ML-r2SCAN gives Ru2Sb5As(100) (C2/m, no. 12) a surface formation energy of 0.86 J/m^2.

ML-r2SCAN+D4 predicts that P3S4(0001) (R-3m, no. 166) has a surface formation energy of 0.11 J/m^2.